At the ML-r2SCAN meta-GGA level, trigonal LaScAg7Te14Pd11 [P-3m1, #164] shows an ε_2^inter(0.5 eV) of 49.
According to ML-r2SCAN meta-GGA, monoclinic niobium vanadium selenide (NbV2Se2) [Cm, #8] has an absorption cross section per unit volume of a small sphere in water from 700 to 1350 nm of 4.2 μm²/μm³.
At the ML-r2SCAN meta-GGA level, tetragonal Nb2Fe3 intermetallic [P4/nmm, #129] shows a cohesive energy per atom with spin-orbit coupling (SOC) of 5.3 eV/atom.
At the ML-r²SCAN+rVV10 level, tantalum nitride (10-10) (P-6m2) on top of copper monotelluride (001) shows a contact potential difference Φ(TaN) − Φ(CuTe) of 0.8 eV.
At the ML-r2SCAN meta-GGA level, cubic YNbRuRh intermetallic [F-43m, #216] shows a universal elastic anisotropy index of 1.1.
At the ML-r²SCAN+rVV10 level, orthorhombic thallium barium silver telluride (TlBaAg2Te4) [Pmmm, #47] shows an atomic volume of 31 Å3/atom.
At the ML-r2SCAN meta-GGA level, tetragonal manganese iron germanide (MnFe2Ge9) [P4/mmm, #123] shows an atomisation energy per atom of 3.8 eV/atom.
At the ML-r2SCAN meta-GGA level, monoclinic Sr8In intermetallic [C2/m, #12] shows an intensity reflection coefficient at 650 nm of 65 %.